Surrogate-model predictions

| Crystal | Method | Remark | Work of separation [J/m²] |
|---|---|---|---|
| Pm-3n V3Ge(100) on Fm-3m K2PtCl6(100) | ML-estimated r²SCAN+rVV10 | this method failed a lab check: work of separation | 1.64 |
| tetragonal TaNi2(112)/cubic LaRu2(110) junction | ML-estimated r²SCAN+rVV10 | - | 4.14 |
| orthorhombic Ta5B6(010)/cubic Rh2P(110) junction | ML-estimated r²SCAN+rVV10 | - | 4.46 |
| hexagonal Ti(10-10)/orthorhombic AgCu2PS4(010) junction | ML-estimated r²SCAN+rVV10 | this method failed a lab check: work of separation | 3.69 |